Q: What does ML-r2SCAN shifted to the HSE06 gap give for Nd4Se6S3O21 in F-43m?
A: The V-number is 38.0.

Q: What does ML-r2SCAN shifted to the HSE06 gap give for TaHfRhO$_{6}$ in P4/mmm, no. 123?
A: The V-number is 18.4.

Q: What does ML-r2SCAN shifted to the HSE06 gap give for KScTa2O7 in P4/mmm?
A: The V-number is 31.8.

Task: estimate the ML-r2SCAN+U shifted to the HSE06 gap result for Ba2Ni(SO3)3 in P-1.
Answer: V-number 45.7

Q: What does ML-r2SCAN shifted to the HSE06 gap give for AuSbF$_{6}$ in Fm$\bar{3}$m, no. 225?
A: The V-number is 13.5.

Q: What does ML-r2SCAN shifted to the HSE06 gap give for Rh$_{2}$CaO$_{4}$ in Fd$\bar{3}$m, no. 227?
A: The V-number is 14.5.

Q: What does ML-r2SCAN shifted to the HSE06 gap give for WCuO$_{4}$ in P$\bar{1}$, no. 2?
A: The V-number is 20.5.

Q: What does ML-r2SCAN shifted to the HSE06 gap give for TaLuRa$_{2}$O$_{6}$ in Fm$\bar{3}$m, no. 225?
A: The V-number is 37.4.

Q: What does ML-r2SCAN with independent particles and HSE06's gap give for β-V$_{2}$Mg$_{2}$O$_{7}$?
A: The V-number is 23.0.

Q: What does ML-r2SCAN shifted to the HSE06 gap give for GaKGe$_{3}$O$_{8}$ in Cm, no. 8?
A: The V-number is 49.9.

Q: What does ML-r2SCAN shifted to the HSE06 gap with spin–orbit coupling give for TlRb$_{2}$IBr$_{2}$ in Pm, no. 6?
A: The V-number is 15.9.

Task: estimate the ML-r2SCAN shifted to the HSE06 gap result for Rb2Se2O5 in P1.
Answer: V-number 34.1

Q: What does ML-r2SCAN+rVV10 shifted to the HSE06 gap give for GdLiS$_{3}$O$_{6}$Cl$_{4}$ in Pnma, no. 62?
A: The V-number is 32.3.

Task: estimate the ML-r2SCAN+rVV10 shifted to the HSE06 gap result for InPH$_{3}$F$_{3}$ in Aem2, no. 39.
Answer: V-number 23.8

Q: What does ML-r2SCAN shifted to the HSE06 gap give for Na$_{3}$ScTa$_{2}$S$_{8}$ in P$\bar{3}$m1, no. 164?
A: The V-number is 8.6.

Q: What does ML-r2SCAN+rVV10 shifted to the HSE06 gap give for C$_{13}$H$_{9}$CdN$_{5}$P$_{5}$ in P$\bar{1}$, no. 2?
A: The V-number is 9.7.

Task: estimate the ML-r2SCAN shifted to the HSE06 gap result for ZnRb$_{2}$Ge$_{2}$O$_{6}$ in C222$_{1}$, no. 20.
Answer: V-number 46.7

Q: What does ML-r2SCAN+rVV10 shifted to the HSE06 gap give for ZnRb$_{2}$I$_{4}$ in I$\bar{4}$2m, no. 121?
A: The V-number is 22.9.

Task: estimate the ML-r2SCAN shifted to the HSE06 gap result for C16H28N2O4 in P-1.
Answer: V-number 45.5

Task: estimate the ML-r2SCAN+rVV10 shifted to the HSE06 gap result for Gd$_{2}$RbCsO$_{4}$ in I4/mmm, no. 139.
Answer: V-number 36.1

Task: estimate the ML-r2SCAN shifted to the HSE06 gap result for GaSrKF$_{6}$ in P312, no. 149.
Answer: V-number 102

Task: estimate the ML-r2SCAN shifted to the HSE06 gap result for K$_{2}$VO$_{6}$As in P2$_{1}$/c, no. 14.
Answer: V-number 34.2

Task: estimate the ML-r2SCAN shifted to the HSE06 gap result for NiYIO$_{6}$ in P312, no. 149.
Answer: V-number 36.6

Task: estimate the ML-r2SCAN shifted to the HSE06 gap result for TlSc(LaSe₃)₂ in R3̄, no. 148.
Answer: V-number 6.9